Output of a DFT surrogate for known or invented materials (not simulated directly).

When Sc2ZrO5 [Cm] is calculated with ML-hybrid DFT (HSE06), the high-frequency dielectric constant ε_∞ is 3.81.